Approximate values from a learned model for known or invented materials:

We ran ML-DFT (r2SCAN) on Tm₃Fe₈Ge₃Pd₂ (P4/mmm, No. 123) and found that its second-order elastic constant C44 is 57.9 GPa.